# Values estimated by a neural network for real and hypothetical materials

We ran ML-r2SCAN on AgZn2GaAl in P21/m and found that its intraband plasma frequency is 6.4 eV.
When YbIn2 in P63/mmc is calculated with ML-r2SCAN, the intraband plasma frequency is 2.3 eV.
We ran ML-r2SCAN on Cs8Au5Se in I-4 and found that its intraband plasma frequency is 1.0 eV.
We ran ML-r2SCAN+rVV10 on CsCaHo3Sb5 in P2/c and found that its intraband plasma frequency is 2.7 eV.
When NbRhIrIn in P4/m is calculated with ML-r2SCAN, the intraband plasma frequency is 3.1 eV.
When SrLa4Sc12Mn4Rh10 in P1 is calculated with ML-r2SCAN, the intraband plasma frequency is 1.5 eV.
We ran ML-r2SCAN on ScNb3Ga4Fe15Pt2Rh in R-3m and found that its intraband plasma frequency is 2.4 eV.
We ran ML-r2SCAN on Ba7Zr3Al22Zn28 in I4mm and found that its intraband plasma frequency is 2.5 eV.
When Li6Y2Mg11 in R-3m is calculated with ML-r2SCAN, the intraband plasma frequency is 4.0 eV.
We ran ML-r2SCAN on ZrMoCr4 in F-43m and found that its intraband plasma frequency is 3.7 eV.
We ran ML-r2SCAN+rVV10 on La6Si2O3Se in C2/m and found that its intraband plasma frequency is 2.6 eV.
When Ba3GaSn3 in C2/m is calculated with ML-r2SCAN, the intraband plasma frequency is 1.3 eV.